# Output of a DFT surrogate for known or invented materials (not simulated directly)

crystal  symmetry  system  method  remark  result
K3Mg3InTe3Se3  Ibam, No. 72  (010) slab, from the bulk band edges  ML-r2SCAN+rVV10  -  IP 4.41 eV
VSbO5  P2_1/c, No. 14  (011) slab  ML-r2SCAN  -  E_surf 0.76 J m-2
film of AgMg (110) on corundum-type Al2O3 (0001)  -  -  ML-r2SCAN+rVV10  this method failed a lab check  work of separation 1.49 J m-2
Ca2AgPd2  Immm, No. 71  (001) slab  ML-r2SCAN  -  work function Φ 2.26 eV
aluminum silicon boron oxide glass (Si/(Al+Si+B) = 0.36, B/(Al+Si+B) = 0.28)  -  -  ML-r2SCAN+rVV10  a learned potential made the glass  formation energy relative to the pure elements -2.90 eV/atom
NaLaTeMoO8  P-1  neutral O vacancy, O-rich  ML-r2SCAN  -  ΔE_f 1.89 eV
(VH4)3Ga2(PO4)3  C2/c, No. 15  (110) slab, from the bulk band edges  ML-r2SCAN  -  IP 5.06 eV
amorphous Hf41Ti35Al24 oxide  -  -  ML-r2SCAN+rVV10  a learned potential made the glass  density 6.33 g cm⁻³
CdSe6Cl2  P63/m  (11-21) surface  ML-RPBE  -  DFT (RPBE) adsorption energy for H* 0.55 eV
GdTaO4 (001) (P2/c) with a Ho (10-10) (P6_3/mmc) overlayer  -  -  ML-r2SCAN+rVV10 with HSE06 band edges  this method failed a lab check; 4f levels left out  n-type Schottky barrier height 0.86 eV
amorphous Y87Zr13 oxynitride with 29% N  -  -  ML-r2SCAN+rVV10  a learned potential made the glass  formation energy relative to the pure elements -3.13 eV/atom
GeSe (100) (Pnma) on top of GaN (11-20) (P6_3mc)  -  -  ML-r2SCAN+rVV10 with HSE06 band edges  -  valence-band edge of GeSe above that of GaN 1.40 eV
Sr3Zn2P4  C2/m, No. 12  -  ML-LAK  -  predicted E_g 0.00 eV
Ba3PtGe2  Pnma, No. 62  -  ML-r2SCAN  -  predicted E_g 0.00 eV
Sr2CoPdO5  Cmc21  (131) surface  ML-r2SCAN+U  -  IP 4.38 eV
Sc2WN4  Pnma, No. 62  (101) slab  ML-r2SCAN+rVV10  -  IP 4.74 eV
FrNdPo2  P6_3/mmc, No. 194  -  ML-r2SCAN+rVV10  -  effective mass of electrons 0.46 m_e
Y2Ti6Co5RuAu  P4/mmm, No. 123  -  ML-r2SCAN  -  intrinsic resistivity at 300 K 31.8 μΩ cm
MoAs2Te2  P3m1, No. 156  C(As) defect  ML-r2SCAN with HSE06 band edges  further charges may be stable  acceptor ionization energy (0/-) 0.37 eV
In3AgSeS3  I4mm, No. 107  -  ML-DD-RSH-CAM with spin-orbit coupling  -  predicted E_g 1.45 eV
ZrOTe  P2_13, No. 198  V(O) defect  ML-HSE06  further charges may be stable  (+/0) donor level above the valence band 1.08 eV
Ta2WO7  P2/c  (12-1) surface  ML-r2SCAN+rVV10  -  E_surf 1.39 J m-2
SnSeS  P3m1, No. 156  Cl(Se) defect, at the allowed chemical potentials that minimize its formation energy  ML-r2SCAN+rVV10 with HSE06 band edges  further charges may be stable  formation energy ΔE_f with the Fermi level at the center of the bandgap -0.17 eV
Y15ScMo16O48  Cm, No. 8  -  ML-r2SCAN+U  -  rigidity modulus 68 GPa
K2AuPO4  P2_1/m, No. 11  -  ML-r2SCAN  -  predicted E_g 2.22 eV
SiNi2Sn4Ru2O15  P4/mmm, No. 123  -  ML-r2SCAN+U  -  enthalpy of formation -1.71 eV/atom
aluminum strontium silicon oxide glass (Sr/(Al+Sr+Si) = 0.2, Si/(Al+Sr+Si) = 0.14)  -  -  an ML model of a learned potential  -  density 3.14 g cm⁻³
W2N  P6_3/mmc, No. 194  neutral V(N) defect, N-rich  ML-r2SCAN  -  ΔE_f 1.99 eV
GaP0.0625As0.9375/In0.125Al0.875As0.375P0.625 heterojunction, coherently strained to (110)-oriented Ge  -  -  ML-HSE06 + SOC  this method failed a lab check  valence-band edge of GaAs0.9375P0.0625 above that of In0.125Al0.875As0.375P0.625 0.71 eV
SeF3  R-3c  (0001) surface  ML-r2SCAN  -  E_surf 0.05 J m-2
Na3BP2  P2_1/c, No. 14  -  ML-r2SCAN  -  mean κ_lat at 300 K with no phonon–isotope scattering (r2SCAN phonon BTE) 1.01 W/(m K)
c-BN (110)/YH2 interface  -  -  ML-r2SCAN  -  interface energy E_int 2.69 J m-2